Output of a DFT surrogate for possibly hypothetical materials (not calculations)

Q: What does ML-r2SCAN with hybrid band edges give for the GaN–amorphous ScN0.27S1.09 interface (remark: a learned potential made the glass; this method failed a lab check)?
A: The electron barrier is 0.86 eV.

Q: What does ML-r2SCAN on a learned potential's paths give for diffusion of interstitial boron in boron monoarsenide (F-43m) (ion charge: 3, path: the easiest)?
A: The migration barrier is 0.72 eV.

Task: estimate the ML-HSE06 result for Ag8S3Se (P1).
Answer: estimated band gap 1.27 eV

Q: What does ML-r²SCAN give for indium(III) molybdate (C2/c)?
A: The hole mass is 10.0 m_e.

Task: estimate the ML-r²SCAN result for the (211) surface of EuGa3 (Pm-3m).
Answer: work function 3.45 eV

Task: estimate the ML model of the study of a defect (r2SCAN+rVV10, against HSE06's band edges) result for a fluorine-for-selenium substitution (F_Se) in AsW2Se4Br3 (P2/m) (remark: further charges may be stable).
Answer: defect's formation energy in mid-gap, under the growth that favours it 1.44 eV

Q: What does ML-r²SCAN give for Ag2MgGeS4 (I-42m)?
A: The electronic permittivity by r2SCAN is 5.74.

Task: estimate the ML-r2SCAN+rVV10 with HSE06 band edges result for AgSbF6 (100)/NaInS2 (10-11).
Answer: valence offset (film less substrate) -1.89 eV

Task: estimate the ML-r²SCAN result for amorphous Si0.66B0.18La0.16O1.83 (remark: a learned potential made the glass).
Answer: static dielectric constant 6.37

Q: What does ML-r2SCAN+rVV10 give for 2L-Sb2Se2S (remark: this method failed a lab check)?
A: The work of separation is 0.297 J/m².

Q: What does ML-r²SCAN give for the (001) surface of LaBi2O4Cl (P4/mmm)?
A: The ionization potential is 6.96 eV.

Task: estimate the ML-r²SCAN result for an isolated Cu solute atom in ω-hafnium metal.
Answer: heat of solution from its element 0.66 eV

Task: estimate the ML-r2SCAN and HSE06 result for Ca2TiAlAg2F14 (P-1).
Answer: static dielectric constant 8.5

Task: estimate the ML-r²SCAN result for the Ti3Ga/H-terminated diamond (110) contact.
Answer: interface energy 0.99 J/m²

Q: What does ML-r²SCAN give for CaSr2AlO4F (I4/mcm)?
A: The electron effective mass is 0.50 m_e.

Q: What does ML-r²SCAN give for a neutral Ru vacancy in RuSe2 (P42/mnm) (Ru-rich)?
A: The formation energy is 1.79 eV.